Estimated by a model fitted to DFT

{"compound": "baddeleyite-type HfO2", "system": "Be on Hf's site next to C on O's site", "method": "estimated HSE06", "binding energy (positive if they attract) (between neutral defects) [eV]": 6.41}
{"compound": "monoclinic ZrO2", "space_group": "P21/c", "system": "Li on Zr's site next to Mg on Zr's site", "method": "ML-estimated HSE06", "fixed-charge binding energy for Li_Zr(0) + Mg_Zr(0) → Li_Zr–Mg_Zr(0) [eV]": 1.13}
{"compound": "SiC", "space_group": "F-43m", "system": "interstitial Mg atom [+2], 3C", "method": "ML-estimated r2SCAN", "diffusion barrier [eV]": 2.55}